Estimates, from a fitted model

Columns: ML-estimated mean atomic volume [Å³]; ML-estimated coefficient of thermal conductivity [W/(m K)]; ML-estimated CTE [10⁻⁶/K]
Ag₂BeS₄Si: 18.95 0.75 8.0
BaLa₀.₉₅AlGa₀.₀₅O₄: 14.98 1.96 11
Cu₃F₂K: 15.91 9.2 27
Ca2Ti0.1Os0.9O4: 12.88 3.19 9
Zn₃P₄H₂₄C₆Cl₂O₁₂: 10.33 1.32 23
intermetallic Zr₂₀.₉₄Dy₀.₀₆Re₂₅: 18.22 24.7 6.0
Yb2Pd12B7: 12.76 17.6 11
SeF₆ (selenium hexafluoride): 14.77 1.47 35
BH7C4Cl2O2F2: 11.73 1.62 31
intermetallic Co₂.₂MnGa₀.₈: 12.06 22.5 12
As₃KO₉Sr: 14.92 1.83 11
lithium sodium aluminum nitride (LiNa₂AlN₂): 11.83 3.44 18
GaCuCBr₀.₈Cl₃.₂O: 25.1 0.87 22
Cu3CrN4: 11.28 9.5 9
Sr3Si11: 20.5 15.1 12
strontium terbium hafnium oxide (Sr₃TbHf₂O₉): 14.15 2.86 7.8
Bi2Co4O9: 11.91 3.43 11